ML-r²SCAN predicts that Zr$_{2}$In$_{11}$NiSn$_{11}$Au (P-6m2, #187) has a CIE L* of 89.0.
ML-r²SCAN gives Sc6SbSe3 (Pcca) a CIE L* of 69.2.
ML-r²SCAN predicts that Nb6NiRh (P4/nmm) has a CIE L* of 85.2.
ML-r²SCAN gives LaZr$_{2}$Ge$_{6}$W$_{10}$ (P6$_{3}$/mmc, #194) a CIE L* of 77.5.
ML-r²SCAN predicts that K$_{3}$In (Pm-3m, #221) has a CIE L* of 80.7.
ML-r²SCAN predicts that MnIr$_{2}$Ru$_{9}$ (P2$_{1}$/m, #11) has a CIE L* of 87.8.
ML-r²SCAN predicts that LaHfAl$_{6}$ (P4/mmm, #123) has a CIE L* of 79.7.
ML-r²SCAN predicts that Gd5Ni (Cmcm) has a CIE L* of 76.9.
ML-r2SCAN+rVV10 gives YHgSb$_{2}$ (I4/mmm, #139) a CIE L* of 81.6.
ML-r²SCAN gives Fe2Ir3Cu (P4/mmm) a CIE L* of 84.4.
ML-r²SCAN predicts that Nb$_{5}$As$_{2}$P$_{2}$ (I4/m, #87) has a CIE L* of 76.6.
ML-r²SCAN gives TeCd$_{2}$Ag$_{2}$ (P2$_{1}$/m, #11) a CIE L* of 77.3.
ML-r²SCAN predicts that Rh3AuSb3Ga2 (P-62m) has a CIE L* of 76.2.
ML-r²SCAN predicts that Nb$_{3}$Ru$_{2}$ (I4/mmm, #139) has a CIE L* of 81.1.
ML-r²SCAN gives In$_{3}$Fe$_{4}$Ga$_{2}$ (C2/m, #12) a CIE L* of 78.0.
ML-r²SCAN gives VPd5 (C2/m) a CIE L* of 86.4.
ML-r²SCAN predicts that Mg$_{5}$Ti$_{5}$In$_{6}$Fe$_{4}$ (P-6m2, #187) has a CIE L* of 79.7.
ML-r²SCAN gives Au2InGa2 (P63/mmc) a CIE L* of 86.6.
ML-r²SCAN gives Y$_{4}$Mg$_{4}$Zr$_{3}$ZnFe$_{3}$Ru (Imm2, #44) a CIE L* of 78.8.
ML-r²SCAN gives Hf2NbPt5Au2 (P4/mmm) a CIE L* of 75.8.
ML-r²SCAN predicts that HfSrAuIn (F-43m, #216) has a CIE L* of 75.0.
ML-r²SCAN predicts that CaLa2Ag9 (R-3m) has a CIE L* of 86.0.
ML-r²SCAN gives Ti$_{5}$Al$_{2}$ZnFe$_{14}$Re$_{4}$ (P4/mmm, #123) a CIE L* of 79.2.
ML-r²SCAN predicts that TaSiRh (P6$_{3}$/mmc, #194) has a CIE L* of 78.8.
ML-r²SCAN gives Zr$_{2}$In$_{9}$Ge$_{6}$Bi$_{6}$Ir$_{2}$ (P2$_{1}$, #4) a CIE L* of 83.1.
ML-r²SCAN gives Mg2Sn (P-62m) a CIE L* of 85.6.
ML-r2SCAN+rVV10 predicts that La3Ni3Bi (P63/m) has a CIE L* of 76.1.
ML-r²SCAN gives Zr$_{3}$Ni$_{2}$Ge$_{4}$ (C2/m, #12) a CIE L* of 75.8.
ML-r²SCAN gives TiFeAlGe (F-43m, #216) a CIE L* of 75.2.
ML-r2SCAN+rVV10 gives CdIn$_{2}$Te$_{2}$ (P2$_{1}$/m, #11) a CIE L* of 76.6.
ML-r²SCAN predicts that Y$_{5}$Ir$_{4}$Ni (P4/mmm, #123) has a CIE L* of 75.4.
ML-r²SCAN gives Be$_{3}$Ni$_{2}$Ge$_{4}$B$_{2}$Ir$_{4}$ (P31m, #157) a CIE L* of 74.0.